None of the values below was calculated or measured; each is a machine-learned estimate of what the named method would yield. Some random noise has been added.

[estimated r2SCAN] The dopant segregation energy (positive if the dopant prefers the semiconductor interior to every interface site) for one B atom in an interstitial position located at the Si(001)/amorphous Ta0.9Nb0.1O2.5 boundary (remark: an idealized interface; a learned potential made the glass) is about -3.2 eV.
In estimated r2SCAN, the interfacial segregation energy (energy at the preferred interface site, taking the semiconductor interior as zero) associated with B at a site normally held by Si at the junction of amorphous Tb2O3 and Si(001) (remark: an idealized interface; a learned potential made the glass) is -0.38 eV.
The estimated r2SCAN prediction for the solute segregation energy (energy with the dopant at its preferred interface site less that with it in the semiconductor) of Mo at an interstitial site where Sr5Ge3 meets Si(110) (remark: an idealized interface) is about -1.71 eV.
If you need the interfacial segregation energy for interstitial Zr where NbCr2 meets Si(111) (remark: an idealized interface), estimated r2SCAN gives -2.86 eV.
System: Ti at an interstitial site at the interface of Si(110) with an overlayer of NiB (relaxed from COD 9008947) (remark: an idealized interface); functional: estimated r2SCAN; segregation energy (energy change on moving the dopant from inside the semiconductor to its most stable interface site): -1.50 eV.
We consider substitutional Zn located at the Ge(001)/Er5Si3 (Mn5Si3 type) boundary (remark: an idealized interface), for which the estimated r2SCAN segregation energy (minimum dopant energy over interface sites minus its energy within the semiconductor) is -1.2 eV.
